the (20-21) SrZrZn10Ge2Rh8 surface (P6/mmm) was studied in ML-r²SCAN, where its workfunction equals 4.07 eV.

PdReN2 (P-6m2) was studied in ML-r²SCAN, where its ΔEf equals -0.07 eV/atom.

A vanadium substitutional on zinc in Zn3TeSe2 (Cc) (under the most favorable growth conditions for the defect) was studied in ML-r2SCAN+rVV10 with HSE06 band edges (remark: further charges may be stable), where its E_form (EF at midgap) equals 1.23 eV.

Within ML-r2SCAN+rVV10 with HSE06 band edges, the rhombohedral IrF3(10-14)/rhombohedral Ca2AsI(0001) heterointerface is found to have a VBO (IrF3 − Ca2AsI) of -0.66 eV.

Within ML-r²SCAN, Be8Co2Ir (C2/m) is found to have a K0 of 164 GPa.

Within ML-r2SCAN+rVV10, Mo8Si15S (P4mm) (remark: without LO-TO splitting) is found to have a highest optical phonon frequency at Γ of 466 cm^-1.

Within ML-HSE06 + SOC, GaN/In0.3125Al0.6875N on AlN(0001) (remark: this method failed a lab check) is found to have a CBO (In0.3125Al0.6875N − GaN) of -0.34 eV.

The point defect O_i in Tl4V2O7 (P-3m1) was studied in an ML model of the study of a defect (r2SCAN, against HSE06's band edges) (remark: further charges may be stable), where its defect formation energy at mid-gap under the most favorable growth conditions equals 1.23 eV.

Within ML-r2SCAN+rVV10, Sr2Y2Bi3 (P2_13) is found to have an estimated band gap of 0.00 eV.

Within ML-r2SCAN, without spin-orbit coupling, over all directions, Ag8Cd16Al7BiS32 (I-42m) is found to have an average electron effective mass of 0.255 m₀.

Within ML-r²SCAN, the (11-20) langasite-type La3Ga5SnO14 surface (from the bulk band edges) is found to have a valence band maximum below the vacuum level of 7.16 eV.

Within ML-r²SCAN, LiP3 (P-1) is found to have a ΔEf of -0.32 eV/atom.

Within ML-HSE06, the (01-12) Sr4PtO6 surface (R-3c) (from the bulk band edges) is found to have a valence band maximum below the vacuum level of 2.74 eV.

the trigonal SrZn2P2(10-11)/cubic Ge(100) heterointerface was studied in ML-r2SCAN+rVV10 with HSE06 band edges, where its VBO (SrZn2P2 − Ge) equals -0.51 eV.

Within ML-r2SCAN+rVV10, glassy tungsten niobium lanthanum oxide (Nb/(W+Nb+La) = 0.19, La/(W+Nb+La) = 0.15) (remark: a learned potential made the glass) is found to have a Young's modulus of 39.3 GPa.

Zn2MgZr3 (Cmcm) was studied in ML-r²SCAN, where its plasma energy equals 2.41 eV.

Within ML-r²SCAN, the neutral point defect Vac_O in Sr2SnO3 (P2_1/c) (at the O-rich extreme) is found to have a defect formation enthalpy ΔHf of 4.85 eV.

Within ML-HSE06, the point defect O_P in Ga7AlP8 (F-43m) (remark: further charges may be stable) is found to have a (0/−1) acceptor level above the valence band of 1.58 eV.

Within ML-r2SCAN+rVV10, Mn3FeP4 (Pm) (remark: without LO-TO splitting) is found to have a highest optical phonon frequency at Γ of 451 cm^-1.

the cubic NaCl(110)/trigonal Te(10-10) heterointerface was studied in ML-r2SCAN+rVV10 with HSE06 band edges, where its VBO (NaCl − Te) equals -3.03 eV.

the RhSi/3C-SiC(110) metal-semiconductor junction was studied in ML-r2SCAN with HSE06 band edges (remark: this method failed a lab check), where its Ec − EF at the interface equals 0.62 eV.

the Ca0.5Pb0.5Zr0.75Ti0.25O3/BaSnO3 heterojunction, (001) orientation, at the in-plane lattice constant of LaScO3 was studied in an ML model of a dielectric-dependent hybrid + SOC (remark: this method failed a lab check), where its VBO (Ca0.5Pb0.5Zr0.75Ti0.25O3 − BaSnO3) equals 1.70 eV.

the (30-2) As2O5 surface (P-1) was studied in ML-r²SCAN, where its surface formation energy equals 0.62 J/m^2.

Co(VO)2(AsO4)2·4H2O (P-1) was studied in ML-r2SCAN+U, where its average electron effective mass equals 11.3 m₀.